Rough figures, taken from calculations and perturbed at random

According to approximate hybrid DFT (HSE06), Au on Si's site next to interstitial H in diamond cubic Si (Fd-3m) has a charge-state transition level (0/-1) under the CBM of 0.56 eV. According to approximate hybrid DFT (HSE06), Mg on B's site next to interstitial H in h-BN (P63/mmc) has a charge-state transition level (0/-2) under the CBM of 0.42 eV.